According to ML-r2SCAN+rVV10, a-GeSbS (atomic ratio Ge:Sb:S = 45:6:49) (remark: a learned potential made the glass) has a formation energy of -0.15 eV/atom.
At the ML-DFT-HSE06 level, BiRuO4 in P21/c shows a predicted band gap of 1.27 eV.